Within ML-r²SCAN+rVV10, Ti and N on each other's sites in RaTiN2 [I-42d] (charge: 0) is found to have a site-exchange energy for two neighboring atoms of 8.6 eV. Within ML-r²SCAN, the (211) surface of AlTa₅Si₂ [I4/mcm] is found to have an E_vac − E_F of 4.2 eV. PdZnSr₂O₅ [Cmc2₁] was studied in ML-r²SCANh (remark: without LO-TO splitting), where its highest-frequency Γ mode without LO–TO splitting equals 630 1/cm. ZnMg₂B₆ [Pbam] was studied in ML-r²SCAN, where its bare plasma frequency ω_pl equals 4.7 eV. Within ML-r²SCAN with HSE06 band edges, the point defect Se(Cu) in UCu₂Na₂Se₄ [C2/m] (remark: further charges may be stable) is found to have a (0/-1) thermodynamic transition level above the valence band edge of 0.8 eV. Within ML-r²SCAN, the Sn₃Pt/amorphous HfSiO₄ interface (remark: a learned potential made the glass; this method failed a lab check) is found to have an effective work function of the metal on the dielectric of 4.5 eV. Within ML-r²SCAN+rVV10 with HSE06 band edges, cubic Co₂MnSi(110) on top of L-Mg₂NF(101) (remark: this method failed a lab check) is found to have an n-type Schottky barrier of 2.0 eV. CaSnS2 [F222] was studied in an ML model of an optimally tuned hybrid with spin-orbit coupling, where its estimated band gap equals 1.2 eV. Within ML-r²SCAN, CdCa₃Te₄ [P-43m] is found to have an electronic contribution to the dielectric constant of 4.5. an amorphous SiO₂–HfO₂ dielectric stack incorporating a layer of In–Ba–O with cation fractions of 75% In and 25% Ba was studied in ML-r²SCAN (remark: a learned potential made the glass; this method failed a lab check; the HfO2 is largely crystalline), where its V_th shift equals -0.60 V. Within ML-HSE06 + spin-orbit coupling, an Al₀.₆₈₇₅Ga₀.₃₁₂₅P/In₀.₁₈₇₅Ga₀.₈₁₂₅As heterostructure, pseudomorphic on GaAs(001) (remark: this method failed a lab check) is found to have a conduction-band edge of In₀.₁₈₇₅Ga₀.₈₁₂₅As above that of Al₀.₆₈₇₅Ga₀.₃₁₂₅P of 0.0 eV. Within ML-HSE06, the (102) surface of BeCd₃S₄ [I-42m] (from the bulk band edges) is found to have an E_vac − E_VBM of 6.7 eV.